Rough figures, taken from calculations and perturbed at random.

The approximate r2SCAN+rVV10 with HSE06 band edges result for the conduction offset (film less substrate) of P-3m1 La2O3(0001) on Fd-3m C(111) is -1.27 eV.
Question: For rhombohedral ScCl3 (0001) on a hexagonal MoS2 (0001) substrate, what is the conduction offset (film less substrate) in approximate r2SCAN+rVV10 with HSE06 band edges? Answer: 0.6 eV.
Method: approximate r2SCAN+rVV10 with HSE06 band edges; property: conduction offset (film less substrate); structure: Fm-3m LiBr(100) on Pca21 CoAsS(010); value: about 1.95 eV.
The conduction offset (film less substrate) for Cmc21 Bi2SiO5(110) on Pnnm PtO2(010), according to approximate r2SCAN+rVV10 with HSE06 band edges, is 1.72 eV.
The approximate r2SCAN+rVV10 with HSE06 band edges data give the conduction offset (film less substrate) for F-43m AlSb(110) on R-3m TlSbTe2(10-14) as 1.3 eV.
For tetragonal AlInP2 (100) [zincblende (110)] on an orthorhombic HfGeTe4 (010) substrate, the approximate r2SCAN+rVV10 with HSE06 band edges conduction offset (film less substrate) is 0.7 eV.
Approximate r2SCAN+rVV10 with HSE06 band edges | F-43m AlAs(111)A on R3m Sb2TeSe2(0001) | conduction offset (film less substrate) | about 0.7 eV
What does approximate r2SCAN+rVV10 with HSE06 band edges give for the conduction offset (film less substrate) of pyrochlore Ca2Ta2O7 (110) on a M-LiTa3O8 (110) substrate? about 0.35 eV.
Turning to triclinic CaGe2O5 (10-1) on a tetragonal BaMoO4 (101) substrate, the approximate r2SCAN+rVV10 with HSE06 band edges conduction offset (film less substrate) amounts to about -0.40 eV.
For tetragonal AgGaSe2 (101) on a γ-AgI (110) substrate, the conduction offset (film less substrate) at the approximate r2SCAN+rVV10 with HSE06 band edges level of theory is about -1.1 eV.
The approximate r2SCAN+rVV10 with HSE06 band edges prediction for the conduction offset (film less substrate) of cuprite Cu2O (110) on a SiC (110) (F-43m) substrate is 0.60 eV.
Using approximate r2SCAN+rVV10 with HSE06 band edges, we find that the conduction offset (film less substrate) for P42/nmc ZrO2(001) on C2/m Sb2AsS2(20-1) is about 0.85 eV.
The approximate r2SCAN+rVV10 with HSE06 band edges functional places the conduction offset (film less substrate) for orthorhombic Sr2Sn (001) on a TiO2 (112) (I41/amd) substrate at 0.67 eV.
If approximate r2SCAN+rVV10 with HSE06 band edges is used for cubic MgSe2 (100) on a trigonal Er2O2Se (0001) substrate (remark: 4f levels left out), the resulting conduction offset (film less substrate) is -1.3 eV.
Modelling orthorhombic Sb2S3 (100) on a tetragonal AlInP2 (100) [zincblende (110)] substrate with approximate r2SCAN+rVV10 with HSE06 band edges, one finds that the conduction offset (film less substrate) is about -0.19 eV.
Turning to orthorhombic AlGaN2 (100) [wurtzite (11-20)] on a monoclinic HfSe3 (001) substrate, the approximate r2SCAN+rVV10 with HSE06 band edges conduction offset (film less substrate) amounts to 2.82 eV.
System: cubic Si (100) on a tetragonal Na2HgO2 (001) substrate; functional: approximate r2SCAN+rVV10 with HSE06 band edges; conduction offset (film less substrate): -0.6 eV.
This section concerns orthorhombic PbZrO3 (001) on a PbFCl-type LaSF (001) substrate, whose conduction offset (film less substrate) in approximate r2SCAN+rVV10 with HSE06 band edges is 0.56 eV.
